Output of a DFT surrogate for real and hypothetical materials (not calculations)

When triclinic Y$_5$GaS$_9$ (P-1, No. 2) is calculated with ML-r2SCAN with spin–orbit coupling, the conduction spin splitting coefficient α is 0.0000 eV Å. When monoclinic La$_6$SbP$_2$S$_3$ (C2/m, No. 12) is calculated with ML-r2SCAN+rVV10, the states at the Fermi level is 0.374 per eV per atom. When orthorhombic Ti$_3$CuGa$_2$ (Cmmm, No. 65) is calculated with ML-DFT-r2SCAN, the size of the spin polarisation at Fermi level is 0.3 %. We ran ML-DFT-r2SCAN on rhombohedral Mn$_4$SiC$_3$ (R-3m, No. 166) and found that its permittivity at 633 nm (ε1) is 6.3. When hexagonal Nb$_2$PtB (P6$_3$/mmc, No. 194) is calculated with ML-DFT-r2SCAN, the elastic constant (C11) is 320 GPa. When orthorhombic VAsSe (Immm, No. 71) is calculated with ML-DFT-r2SCAN, the largest spin moment within a sphere is 1.30 μB. When LiTeS (P222) is calculated with ML-r2SCAN shifted to the HSE06 gap, the onset of direct absorption at 1 per μm is 1.61 eV. We ran ML-r2SCAN shifted to the HSE06 gap on monoclinic BaLa$_2$BeO$_5$ (P2$_1$/c, No. 14) and found that its Abbe number is 41.2.